Machine-learning estimates, not calculations

With surrogate HSE06, we obtain for the I_O-Lu_Hf complex in monoclinic HfO2 [P21/c] a fixed-charge binding energy (q = -2) of 0.3 eV. Calculations on Sc at a Sn site beside a S atom occupying an O site in rutile SnO2 with ML-HSE06 yield an energy lowering upon pairing, S_O(0) + Sc_Sn(-1) → S_O–Sc_Sn(-1) of 0.13 eV. With surrogate r2SCAN, we obtain for Br(i)^-1 in GaP (zinc-blende) a migration barrier of 0.88 eV. Calculations on the Ni_i defect immediately neighbouring the Be_Mg substitutional defect in rock-salt MgO with ML-predicted HSE06 yield a binding energy (positive if they attract) (Be_Mg(0) + Ni_i(+3) → Be_Mg–Ni_i(+3)) of 1.27 eV.